Values estimated by a neural network for real and hypothetical materials

We ran ML-r2SCAN on zinc pyrosulfate (space group P1̄, triclinic) (T/K = 300) and found that its median relaxation time of heat-carrying phonons is 3.40 ps.